Estimates, from a fitted model

For each compound: ML-estimated band gap [electron volts]; ML-estimated mean atomic volume [Å³/atom]; ML-estimated melting point [kelvins]; ML-estimated total thermal conductivity [W m⁻¹ K⁻¹]
CsZn4Ga5Te12 | 1.72 31 1100 1.52
Li2EuGe0.03Si0.97S4 | 2.67 20 1400 1.86
GdFeO3-type AlErO3 | 7.83 10.1 2200 6.7
Cs2PbI3Cl3 | 1.83 39 750 0.332
BaY2S4 | 2.95 25 2000 1.89
TlBSe2 | 1.80 23 910 0.92
Sb4Zn3Ni9O11Cl14 | 2.96 17.8 1100 1.92
Sn0.92Ge0.08S | 1.16 24 980 0.98
Ca2ZnAs2 | 1.49 24 1600 2.11
Al0.84Ga0.16N | 5.43 10.6 2500 23.7
Bi4PdSe3.92S0.08O12 | 2.14 16.2 950 1.36
SrZnAs1.99V0.01O7 | 4.41 13.3 1300 1.85
Cd3.88Zn0.12Al6SeO12 | 4.11 15.2 1900 4.62
HgAgS3In | 1.66 24 1100 0.61
KNi(CO3)(OH) | 3.95 11.3 1100 2.48
Ca2TiS2.88Se0.12H2 | 1.48 16.7 1400 1.96
K3Sb2I9 | 2.00 44 770 0.337
CsY(OsO3)2 (Pnma) | 0.15 13.3 1700 2.72
Ba0.9Ca0.1Cu2P2O8 | 2.63 12.7 1400 2.42
Ge0.37TePb0.63 | 0.45 31 900 0.80
KSm(PS3)2 (P21/c) | 2.84 24 1100 0.93
TiCoSb0.9As0.1 | 0.96 16.7 1700 17.1
AgSn0.44Sb0.56Se2 | 0.84 25 890 0.385
RbLi2AgF6 | 2.30 13.2 740 1.64